Values estimated by a neural network for real and hypothetical materials (not simulated directly):

ML-r2SCAN+rVV10 gives a film of GdScO3(100) on InGaSb2(100) [zincblende (110)] (remark: this method failed a lab check) a work of separation of 0.75 J/m^2.
ML-r2SCAN gives Hf3Y on amorphous HfO2 with 7 O/nm² between them (remark: a learned potential made the glass) an unrelaxed work of adhesion of 3.24 J/m^2.
ML-r2SCAN with hybrid band edges gives amorphous Al0.9Sn0.1O1.13P0.28 on GaN (remark: a learned potential made the glass; this method failed a lab check) a CBO (barrier for electrons) of 2.02 eV.
an ML model of the study of adsorption in HSE06 (starting from r2SCAN+rVV10's structures) predicts that a (100)-oriented surface of monoclinic ScBS3 (C2/m, monoclinic) has a S adsorption energy (HSE06) of 1.02 eV.
ML-r2SCAN predicts that a film of NiSi2 on α-Ga2O3(0001) has a γ_int of -0.67 J/m^2.
ML-r2SCAN predicts that TbPtGe2 (Immm) has an E_form of -0.94 eV per atom.
ML-r2SCAN+rVV10 predicts that a (010)-oriented surface of triclinic tin niobium oxide (Sn2Nb2O7) (P-1, triclinic) has an E_vac − E_VBM of 5.69 eV.
ML-r2SCAN+rVV10 predicts that amorphous Si0.68Sr0.25Hf0.07O1.75 (remark: a learned potential made the glass) has a formation energy per atom of -3.15 eV per atom.
ML-r2SCAN+rVV10 with HSE06 band edges gives I-42d AgInTe2(001) on I-42d CuGaS2(101) a valence-band offset (AgInTe2 minus CuGaS2) of 0.50 eV.
ML-r2SCAN with HSE06 band edges gives a film of V3Pt on Si(001) (remark: this method failed a lab check) an electron injection barrier of 0.53 eV.
ML-r2SCAN predicts that tetragonal Ca3Y2FeSi8Ir3 (P4/mmm, tetragonal) has an incompressibility of 107 GPa.
ML-r2SCAN+rVV10 with HSE06 band edges gives the RuP2(101)/InSe(0001) [P63/mmc] interface a valence-band offset (RuP2 minus InSe) of 0.47 eV.
ML-r2SCAN+rVV10 gives rhombohedral potassium lanthanum sulfide (KLaS2) (R-3m, rhombohedral) a m_e* of 0.68 m_0.
ML-HSE06 on a learned potential's paths predicts that Lu migration by the vacancy mechanism in Sr2LuTaO6 (P21/c) (charge: 3, path: the easiest) has a barrier height for migration of 3.03 eV.
ML-r2SCAN with HSE06 band edges gives Li replacing Mg (LiMg) in cubic magnesium cadmium oxide (MgCd3O4) (P-43m, cubic) (remark: further charges may be stable) a donor level (0/+) above E_v of 0.49 eV.
ML-HSE06 with spin–orbit coupling predicts that Hg0.5Zn0.5Se/In0.125Al0.875P on GaAs(110) (remark: this method failed a lab check) has a valence-band offset (Hg0.5Zn0.5Se minus In0.125Al0.875P) of 0.43 eV.
ML-r2SCAN gives hexagonal FePtGa intermetallic (P63/mmc, hexagonal) a modulus of elasticity in shear of 44.5 GPa.
ML-r2SCAN+rVV10 predicts that cubic RbEuHgBi intermetallic (F-43m, cubic) has an E_form of -0.66 eV per atom.
ML-r2SCAN with HSE06 band edges predicts that an As-on-Sr antisite (AsSr) in monoclinic TlSrAsS4 (P21/m, monoclinic) (under the most favorable growth conditions for the defect) (remark: further charges may be stable) has an energy of defect formation with the Fermi level at the gap centre of 1.00 eV.
ML-r2SCAN+rVV10 with HSE06 band edges gives the tetragonal ZrO2(100)/GdGaO3(001) interface (remark: 4f levels left out) a valence-band offset (ZrO2 minus GdGaO3) of -0.05 eV.
ML-HSE06 predicts that tetragonal barium tungsten oxide (BaWO4) (I41/a, tetragonal) has a clamped-ion dielectric permittivity ε(∞) of 3.12.
ML-HSE06 gives Ba4Ag6F19 (I23) a predicted E_g of 0.00 eV.
ML-r2SCAN+rVV10 predicts that amorphous C65In25N10 (ρ = 2.310 g/cm³) (remark: a learned potential made the glass) has a formation energy per atom of 0.29 eV per atom.
ML-HSE06 with spin–orbit coupling predicts that the Ga0.0625In0.9375As/Al0.75Ga0.25As0.25Sb0.75 heterojunction (substrate: InAs(001)) (remark: this method failed a lab check) has a conduction-band offset (Al0.75Ga0.25As0.25Sb0.75 minus In0.9375Ga0.0625As) of 1.29 eV.
ML-r2SCAN predicts that tetragonal radium copper mercury oxide (Ra2CuHgO4) (P4/mmm, tetragonal) has a m_e* of 0.94 m_0.
ML-r2SCAN predicts that BaNi5Si2 (Immm) has a modulus of elasticity in shear of 47.2 GPa.
ML-HSE06 predicts that amorphous Si0.86La0.12Al0.02OxNy (N/(N+O) = 0.06) (remark: a learned potential made the glass) has a predicted E_g including tail states of 5.13 eV.
ML-r2SCAN+rVV10 gives a film of SrAgP(10-10) on monoclinic HfO2(10-1) (remark: this method failed a lab check) a work of separation of 0.89 J/m^2.
ML-r2SCAN+rVV10 with HSE06 band edges gives a Cu interstitial defect (Cu_i) in monoclinic Bi4Se5S (P21/m, monoclinic) (under the most favorable growth conditions for the defect) (remark: further charges may be stable) an energy of defect formation with the Fermi level at the gap centre of -0.03 eV.
ML-RPBE predicts that a (010)-oriented surface of orthorhombic zirconium niobium germanide (ZrNb2Ge) (Cmcm, orthorhombic) has a nitrogen adsorption energy calculated with the RPBE functional of -0.97 eV.
ML-r2SCAN+rVV10 gives monoclinic yttrium carbide (YC) (C2/m, monoclinic) an E_form of -0.39 eV per atom.
ML-r2SCAN with HSE06 band edges gives a Cu vacancy (VCu) in tetragonal copper magnesium oxide (CuMg31O32) (P4/mmm, tetragonal) (remark: further charges may be stable) an acceptor level (−/0) above E_v of 1.72 eV.